Every entry in this file is a machine-learned estimate of what the listed functional would return, not a calculated or measured result. Some random noise has been added.

As for the Cr/SiGe (110) interface with substitutional B on the Si site (remark: an idealized interface), the segregation energy (best interface site versus semiconductor bulk, negative values favour pile-up) with ML-estimated DFT (r2SCAN) comes out at -0.5 eV.
Note that the ML-estimated hybrid DFT (HSE06) pairing energy (neutral pair from neutral constituents, positive means attraction) for Te on As's site next to interstitial Mn in zinc-blende GaAs (F-43m) is 0.3 eV.
The ML-estimated r2SCAN+rVV10 result for the relaxed work of adhesion of the Ir (001)/RuB2 (110) stack with 0.58 ML of H between the layers (remark: this method has passed no lab check, and failed one on pairs that react) is 3.6 J m⁻².
According to ML-estimated r2SCAN+rVV10, the relaxed separation work (lower of the values for leaving the impurity on the film or on the substrate) for the Co (0001)/SrO-terminated SrTiO3 (001) interface with 0.40 ML of O (remark: this method failed a lab check: a work of adhesion's change between two substrates) equals about 0.8 J m⁻².
Next is 1L-MoS2 containing a single Zr adatom and Li on the Mo sublattice as nearest neighbours (remark: all defects neutral), where ML-estimated hybrid DFT (HSE06) puts the pairwise binding energy at 6.0 eV.
This section concerns the Al$_{\mathrm{W}}$–P$_{\mathrm{Se}}$ pair in 2H-tungsten diselenide, whose association energy (positive if bound) for neutral defects in ML-estimated hybrid DFT (HSE06) is -0.2 eV.
For the Zn-on-Ge substitution at the interface of Sc on Ge (111) (remark: an idealized interface), we find the ML-estimated DFT (r2SCAN) segregation energy (best interface site versus semiconductor bulk, negative values favour pile-up) to be about -0.4 eV.
With exchange and correlation described by ML-estimated r2SCAN+rVV10, the separation energy per unit area (after relaxation, impurity kept on the side that minimizes the energy) for a layer of In (101) on a substrate of Ti-terminated Ti5Si3 (0001) with N at an areal density of 9.8 nm^-2 sandwiched between them (remark: this method has passed no lab check, and failed one on pairs that react) is 1.45 J m⁻².
Evaluating the E_bind (neutral pair from neutral constituents, positive if bound) for a chromium interstitial defect paired with a vanadium interstitial defect in diamond-cubic Ge with ML-estimated hybrid DFT (HSE06) gives 2.30 eV.
Turning to LaRh3 (relaxed from COD 1539391) on Ge (001) with an extra Pt atom between lattice sites at the interface (remark: an idealized interface), the ML-estimated DFT (r2SCAN) bulk-to-interface transfer energy (dopant energy at the best interface site minus that in the semiconductor) amounts to -3.1 eV.
The binding energy (positive if they attract) (between neutral defects) obtained with ML-estimated hybrid DFT (HSE06) for the Si_Sc-Co_Sc associate in cubic Sc2O3 (No. 206) is 0.9 eV.
At the ML-estimated DFT (r2SCAN) level, the minimum segregation energy (interface minus semiconductor interior, at the most favourable site) for the Hf interstitial at the buried interface of C49-TiSi2-covered SiGe (001) (remark: an idealized interface) is about -2.7 eV.
If you need the interfacial work of separation (both surfaces relaxed, impurity retained by the one that binds it more strongly) for the Sr (001)/ZrN (110) interface after the addition of 6.0 Zr atoms per square nanometre (remark: not checked against measurements), ML-estimated DFT (r2SCAN) gives 1.2 J m⁻².
Q: What is the ML-estimated DFT (r2SCAN) relaxed work of separation (impurity left on the energetically preferred surface) for Rh (111) in contact with MgF2 (101) across an interface containing a sheet density of 1.4e15 F atoms per cm² (remark: not checked against measurements)? A: about 0.1 J m⁻².
The table lists the ML-estimated hybrid DFT (HSE06) trapping energy (energy released when the neutral cluster binds one more neutral interstitial) for one vanadium atom in an interstitial position trapped by a complex of one vacancy and two Ga on adjoining lattice sites in diamond cubic Si (Fd-3m) as about 2.33 eV.
For a layer of Os (0001) on a substrate of Nb2O5 (110) with 0.42 ML of H sandwiched between them (remark: this method failed a lab check: a work of adhesion's change between two substrates), the relaxed work of separation (cost per unit area of detaching the film, with the impurity on the more favourable face) expected from ML-estimated r2SCAN+rVV10 is about 1.40 J m⁻².
